Ag₇Co₄Ga(111̄) slab (#12)
functional: ML-r²SCAN
surface energy per unit area: 1.14 J m-2

amorphous Ta0.7Y0.3O2.2 on monolayer MoTe2
functional: ML-r²SCAN with hybrid band edges
remark: a learned potential made the glass; this method failed a lab check
electron tunneling barrier: 1.05 eV

amorphous Ge50Se35Te15
functional: ML-r²SCAN+D3
remark: a learned potential made the glass
estimated band gap excluding tail states: 1.27 eV

PbSn0.5Ti0.5O3/Ba0.5Ca0.5SnO3 on NdScO3(001)
functional: an ML model of a dielectric-dependent hybrid with spin–orbit coupling
remark: this method failed a lab check
conduction band lineup (second layer measured from the first layer): -0.47 eV

ZrIrPd5 (P4/mmm)
functional: ML-r²SCAN
formation energy: -0.41 eV per atom

Dy₇Fe₇O₂₅VZn₂ (#1)
functional: ML-r²SCAN+U
electron effective mass m*: 8.8 m₀

Ge₂Li₃S₈Y₇(012) slab (#2), from the bulk band edges
functional: ML-HSE06
VBM depth below vacuum: 4.12 eV

largely disordered Zn3Ru on amorphous HfO2
functional: ML-r²SCAN
remark: a learned potential made the glass; this method failed a lab check
effective work function (EWF): 4.00 eV

Na2HgGeO4 (Pmn21)
functional: ML-r²SCAN
shear modulus μ: 20.0 GPa

Ge₆Ir₇Sc₄ (#229)
functional: ML-r²SCAN
electron-phonon resistivity at 300 K: 51 μΩ cm

BaZn(BO3)F (P-6), K on Ba's site, in the growth that favours it most
functional: ML-r²SCAN with HSE06 band edges
remark: further charges may be stable
E_form (E_F at midgap): 0.07 eV

GaN/Mg₀.₀₆₂₅Cd₀.₀₆₂₅Zn₀.₈₇₅O on GaN(101̄0)
functional: ML-HSE06 with spin–orbit coupling
remark: this method failed a lab check
valence band lineup (first layer measured from the second layer): -0.05 eV